In place of calculations or measurements, all entries below give a machine-learned model's estimate of what the named method would yield. Some random noise has been added.

[ML-estimated hybrid DFT (HSE06)] The binding energy (positive if bound) for neutral pair from neutral constituents for the N–Na complex (N<sub>Ge</sub>–Na<sub>Si</sub>) in zinc blende Si<sub>0.5</sub>Ge<sub>0.5</sub> (#216, ordered mixed crystal) is 2.9 eV.
Modelling a complex of a Se-on-O substitution and a Hf interstitial in zinc(II) oxide (ZnO) with ML-estimated hybrid DFT (HSE06), one finds that the Eb (neutral defects, positive means attraction) is -0.3 eV.
With the ML-estimated hybrid DFT (HSE06) functional, the full dissociation energy (cost of separating the cluster into a vacancy and individual dopants, all neutral) for a vacancy whose nearest neighbours include two As and two Be in diamond cubic Si (Fd-3m) works out to 6.76 eV.
ML-estimated DFT (r2SCAN) film-substrate work of separation (including relaxation, with the impurity remaining on the surface where it is more stable) for the Ni(111)/rock salt-type TaN(001) interface after the addition of N at 4.2 atoms per nm² (remark: not checked against measurements): 3.1 J m-2.
